ML-r²SCAN predicts that MgPd9Cu2 [P4/mmm] has a shear modulus G of 48.5 GPa.

ML-r²SCAN+rVV10 predicts that Ba6PdSe5 [C2/m] (at 300 K) has a κL (isotopically pure) of 4.6 W/m-K.

ML-r²SCAN gives dilute-limit La incorporation in W a solution energy E_sol (elemental solute reference) of 4.82 eV.

ML-r²SCAN+rVV10 with HSE06 band edges gives cubic Laves phase PrPt2(100)/cubic LaAlO3(100) (remark: this method failed a lab check; 4f levels left out) a barrier height ΦBn of 1.02 eV.

ML-r²SCAN+U predicts that SrY3Ti4O12 [P1] has a hole eff. mass of 7.2 mₑ.

ML-r²SCAN predicts that YNbS2 [R3m] has a heat of formation of -1.71 eV/atom.

ML-r²SCAN+rVV10 predicts that CaInMgBi [Pmmm] has a shear modulus G of 20.1 GPa.

ML-r²SCAN predicts that a Mg2Y contact on Ge(100) has an areal energy density of the interface of -1.07 J/m².

ML-HSE06 + spin-orbit coupling gives the In0.75Ga0.25As/In0.25Ga0.75As0.75Sb0.25 heterojunction, coherently strained to (001)-oriented AlSb (remark: this method failed a lab check) a barrier height for electrons going from In0.75Ga0.25As to In0.25Ga0.75As0.75Sb0.25 of 0.17 eV.

ML-r²SCAN+rVV10 with HSE06 band edges predicts that the tetragonal AgAuF4(110)/rock-salt LuN(100) heterointerface has a barrier height for holes going from AgAuF4 to LuN of -1.41 eV.

ML-r²SCAN+rVV10 gives LaInO3(100) covered by Mo(110) (remark: this method failed a lab check) an ideal work of separation of 2.73 J/m².

ML-r²SCAN predicts that ScF3 [Cmce] (remark: without LO-TO splitting) has a top zone-centre optical mode of 601 cm⁻¹.